Surrogate-model predictions

At the estimated HSE06 level, a niobium atom occupying a hafnium lattice site neighboring a silicon atom occupying an oxygen lattice site in o-hafnia (space group Pca2_1) shows an association energy (positive means attraction) for (Nb_{Hf}-Si_{O})^• from Nb_{Hf}^• + Si_{O}^× of 1.17 eV.